According to ML-DFT-r2SCAN, amorphous Cu29Fe26P19Zr26 (remark: a learned potential made the glass; the modulus is about 15% above a fully relaxed glass's) has a Young's modulus (Y) of 117 GPa.

At the ML-r2SCAN+rVV10 level, amorphous Ti0.81Mg0.19O1.81 (remark: a learned potential made the glass) shows a Young's modulus (Y) of 124 GPa.

According to ML-r2SCAN+rVV10, amorphous Pd49B22P16Ge13 oxide (remark: a learned potential made the glass) has a Young's modulus (Y) of 57 GPa.

According to ML-r2SCAN+rVV10, amorphous Ta54Pb31Si15 oxide (remark: a learned potential made the glass) has a Young's modulus (Y) of 57 GPa.

At the ML-r2SCAN+rVV10 level, amorphous Sb14Se32Te54 (remark: a learned potential made the glass) shows a Young's modulus (Y) of 19 GPa.

According to ML-r2SCAN+rVV10, amorphous Ga0.63Si0.19Mg0.18O1.505 (remark: a learned potential made the glass) has a Young's modulus (Y) of 102 GPa.

According to ML-r2SCAN+rVV10, amorphous B0.64Ti0.23Al0.07Ga0.06O1.615 (remark: a learned potential made the glass) has a Young's modulus (Y) of 54 GPa.

According to ML-r2SCAN+rVV10, amorphous Si46La41Ti13 oxide (remark: a learned potential made the glass) has a Young's modulus (Y) of 78 GPa.

According to ML-r2SCAN+rVV10, amorphous Y47Zn45Co8 oxynitride with 35% N (remark: a learned potential made the glass) has a Young's modulus (Y) of 100 GPa.

According to ML-r2SCAN+rVV10, amorphous Ta83Ba9Hf8 oxide (remark: a learned potential made the glass) has a Young's modulus (Y) of 88 GPa.

At the ML-r2SCAN+rVV10 level, amorphous As29Sb71 (remark: a learned potential made the glass) shows a Young's modulus (Y) of 31 GPa.

According to ML-r2SCAN+rVV10, amorphous Ba0.62La0.21Ti0.17O1.275 (remark: a learned potential made the glass) has a Young's modulus (Y) of 48 GPa.

According to ML-r2SCAN+rVV10, amorphous Si–C–N–H (41 at.% Si, 14 at.% C, 27 at.% N and 18 at.% H, density 2.202 g/cm³) (remark: a learned potential made the glass) has a Young's modulus (Y) of 131 GPa.

At the ML-r2SCAN+rVV10 level, amorphous Ga14Te86 (remark: a learned potential made the glass) shows a Young's modulus (Y) of 21 GPa.

According to ML-r2SCAN+rVV10, amorphous AlLaBiOxNy (Al:La:Bi = 45:42:13, O:N = 67:33) (remark: a learned potential made the glass) has a Young's modulus (Y) of 92 GPa.

At the ML-r2SCAN+rVV10 level, amorphous Hf0.5Ta0.37La0.13O2.12 (remark: a learned potential made the glass) shows a Young's modulus (Y) of 116 GPa.

According to ML-DFT-r2SCAN, amorphous Co95Y5 (remark: a learned potential made the glass; the modulus is about 15% above a fully relaxed glass's) has a Young's modulus (Y) of 142 GPa.

At the ML-DFT-r2SCAN level, amorphous Mo4Nb83Ni13 (remark: a learned potential made the glass; the modulus is about 15% above a fully relaxed glass's) shows a Young's modulus (Y) of 109 GPa.

According to ML-r2SCAN+rVV10, amorphous Si0.63N0.19C0.18 (density 2.555 g/cm³) (remark: a learned potential made the glass) has a Young's modulus (Y) of 177 GPa.

At the ML-r2SCAN+rVV10 level, amorphous Cu5Ge79N16 (density 2.502 g/cm³) (remark: a learned potential made the glass) shows a Young's modulus (Y) of 109 GPa.

According to ML-r2SCAN+rVV10, amorphous La0.86Sn0.14O1.57 (remark: a learned potential made the glass) has a Young's modulus (Y) of 81 GPa.

At the ML-r2SCAN+rVV10 level, amorphous Ta0.63Ti0.3Bi0.07O2.28 (remark: a learned potential made the glass) shows a Young's modulus (Y) of 94 GPa.

At the ML-r2SCAN+rVV10 level, amorphous As23Ge40Sb16Zr21 (remark: a learned potential made the glass) shows a Young's modulus (Y) of 66 GPa.

At the ML-r2SCAN+rVV10 level, amorphous AlSiLaOxNy (Al:Si:La = 48:31:21, O:N = 72:28) (remark: a learned potential made the glass) shows a Young's modulus (Y) of 123 GPa.